To the reader: each result here is what a machine-learned model estimates the named functional would give, not a calculation or measurement. Some random noise has been added.

Entry for Al on La's site next to Ge on La's site in hexagonal La2O3 (P-3m1): ML-predicted DFT-HSE06 binding energy (positive if they attract) (between neutral defects) = 0.9 eV.
In this work, the binding energy (positive if they attract) (between neutral defects) for a selenium substitutional adjacent to an interstitial molybdenum atom in Ge at the ML-predicted DFT-HSE06 level is 1.13 eV.
In this work, the bulk-to-interface segregation energy for the Bi_Si substitutional defect at the interface between Nb3Ge and Si(111) (remark: an idealized interface) at the ML-predicted DFT-r2SCAN level is -0.7 eV.
Next is the Ni(001)/LiTaO3(11-20) junction incorporating 11.1 atoms/nm² of phosphorus (remark: not checked against measurements), where ML-predicted DFT-r2SCAN puts the relaxed work of separation (cost per unit area of detaching the film, with the impurity on the more favourable face) at 0.67 J/m².
The ML-predicted DFT-HSE06 functional places the binding energy (positive means attraction) for neutral pair from neutral constituents for the Fe-Ag pair (Fe_W–Ag_W) in 2H-tungsten diselenide at about 1.08 eV.
Result for an overlayer of Sn(100) on LaGaO3(120) with sulfur at 0.50 monolayer coverage at the buried interface (remark: not checked against measurements), ML-predicted DFT-r2SCAN level, relaxed work of separation (impurity left on the energetically preferred surface): 0.52 J/m².
Note that the ML-predicted DFT-r2SCAN minimum segregation energy (interface minus semiconductor interior, at the most favourable site) for one sulfur atom in an interstitial position sitting between the Cr3Si film and the SiGe(100) surface (remark: an idealized interface) is -1.77 eV.
Method: ML-predicted DFT-HSE06; property: pair binding energy (neutral charge states, negative if unbound); structure: platinum occupying one Te site adjacent to chromium at a site normally held by Te in ML MoTe2; value: 1.1 eV.
Within ML-predicted DFT-HSE06, the binding energy Eb for neutral pair from neutral constituents (positive if bound) for the As-H pair (As_O–H_i) in θ-alumina comes to 2.9 eV.
The ML-predicted DFT-HSE06 number for the pairing energy (positive means attraction) for neutral defects of the lithium–lithium complex (Li_{i}–Li_{i}) in GaN (gallium nitride) is about 1.4 eV.
Next is the complex formed by bismuth on the oxygen site and the oxygen self-interstitial in cubic scandia, where ML-predicted DFT-HSE06 puts the association energy (energy cost of separating the pair) for neutral pair from neutral constituents at about 3.4 eV.
